Surrogate-model predictions

alpha-Al2O3 in R-3c, Al on O's site next to Be on Al's site | ML-estimated HSE (remark: shallow levels aren't counted) | E(-2/-1) - E_VBM 5.53 eV
ferroelectric orthorhombic HfO2, defect pair of W substituting for Hf and Lu substituting for Hf | surrogate HSE | binding energy (energy released on pairing) for (Lu(Hf)-W(Hf))^{×} from Lu(Hf)′ + W(Hf)^{•} 0.29 eV
α-quartz SiO2 in P3221, vacancy of O next to interstitial K | estimated HSE | binding energy (energy released on pairing) for (V(O)-K(i))^{•} from V(O)^{×} + K(i)^{•} 0.15 eV
diamond cubic Si, defect pair of interstitial Si and substitutional N | ML-HSE (remark: shallow levels aren't counted) | E(-1/+1) - E_VBM 0.66 eV
4H-SiC, Fe–vacancy pair moving on the C sublattice, 1- charge state | ML-HSE | migration barrier 3.84 eV
monoclinic ZrO2 in P2_1/c, no. 14, defect pair of interstitial Li and Mg substituting for Zr | surrogate HSE | binding energy (energy released on pairing) for Fermi energy at mid-gap 1.08 eV
hexagonal GaN, defect pair of Sr substituting for Ga and As substituting for N | ML-estimated HSE (remark: shallow levels aren't counted) | E(+2/+3) - E_VBM 0.28 eV